Estimates for ideal, clean interfaces

Q: What does ML-estimated r2SCAN+rVV10 give for RuO<sub>2</sub>(100) deposited on Zn<sub>2</sub>V<sub>2</sub>O<sub>7</sub>(111) (remark: this method failed a lab check: work of separation)?
A: The work of separation is 1.53 J/m².

Q: What does ML-estimated r2SCAN+rVV10 give for rhombohedral LaAlO<sub>3</sub>(11-20) deposited on Lu<sub>2</sub>O<sub>3</sub>(110)?
A: The work of separation is 1.81 J/m².

Task: estimate the ML-estimated r2SCAN+rVV10 result for Hf(0001) on Y-ended YB2(0001) (aluminium diboride structure) (remark: this method has passed no lab check, and failed one on pairs that react).
Answer: work of separation 2.59 J/m²

Q: What does ML-estimated r2SCAN+rVV10 give for YCu<sub>5</sub>(10-10) deposited on K<sub>2</sub>S(110) (remark: this method failed a lab check: work of separation)?
A: The work of separation is 0.82 J/m².